{"compound": "AgCuInGaTe4", "space_group": "#82", "system": "Mn_{Ga}, in the growth that favours it most", "method": "ML-r²SCAN+rVV10 with HSE06 band edges", "remark": "further charges may be stable", "formation energy with Fermi level in mid gap [eV]": 0.06}
{"compound": "Y2As2Se7", "space_group": "#121", "system": "N_{Se}, in the growth that favours it most", "method": "ML-r²SCAN+rVV10 with HSE06 band edges", "remark": "further charges may be stable", "formation energy with Fermi level in mid gap [eV]": 2.48}
{"compound": "BaGeO3", "space_group": "P212121", "system": "F on O's site, in the growth that favours it most", "method": "ML-r²SCAN with HSE06 band edges", "remark": "further charges may be stable", "formation energy with Fermi level in mid gap [eV]": 0.51}
{"compound": "VO(SbO4)", "space_group": "#129", "system": "F_{O}, in the growth that favours it most", "method": "ML-r²SCAN+rVV10 with HSE06 band edges", "remark": "further charges may be stable", "formation energy with Fermi level in mid gap [eV]": -0.48}
{"compound": "CdZnS2", "space_group": "Pna21", "system": "Ce on Cd's site, in the growth that favours it most", "method": "ML-r²SCAN with HSE06 band edges", "remark": "further charges may be stable", "formation energy with Fermi level in mid gap [eV]": 0.85}
{"compound": "Ge3WN4", "space_group": "#173", "system": "Ga_{Ge}, in the growth that favours it most", "method": "ML-r²SCAN with HSE06 band edges", "remark": "further charges may be stable", "formation energy with Fermi level in mid gap [eV]": 1.04}
{"compound": "Sr2(O2)F2", "space_group": "C2/m", "system": "K on Sr's site", "method": "an ML model of the study of a defect (r²SCAN+rVV10, against HSE06's band edges, with one trapped carrier's self-interaction removed)", "remark": "further charges may be stable", "defect's formation energy in mid-gap, under the growth that favours it [eV]": -0.63}
{"compound": "MgHg3Se4", "space_group": "#215", "system": "La_{Hg}, in the growth that favours it most", "method": "ML-r²SCAN+rVV10 with HSE06 band edges", "remark": "further charges may be stable", "formation energy with Fermi level in mid gap [eV]": 0.83}
{"compound": "alpha-Li3AlF6", "system": "Zn_{Li}, in the growth that favours it most", "method": "ML-r²SCAN with HSE06 band edges", "remark": "further charges may be stable", "formation energy with Fermi level in mid gap [eV]": 0.19}
{"compound": "Mg2HgZnS4", "space_group": "I-42m", "system": "As on S's site, in the growth that favours it most", "method": "ML-r²SCAN with HSE06 band edges", "remark": "further charges may be stable", "formation energy with Fermi level in mid gap [eV]": 2.27}
{"compound": "Y3BiO6", "space_group": "#148", "system": "Zr_{Y}", "method": "an ML model of the study of a defect (r²SCAN, against HSE06's band edges)", "remark": "further charges may be stable", "defect's formation energy in mid-gap, under the growth that favours it [eV]": 1.30}
{"compound": "LuTaO4", "space_group": "P2/c", "system": "F on O's site", "method": "an ML model of the study of a defect (r²SCAN, against HSE06's band edges)", "remark": "further charges may be stable", "defect's formation energy in mid-gap, under the growth that favours it [eV]": -0.74}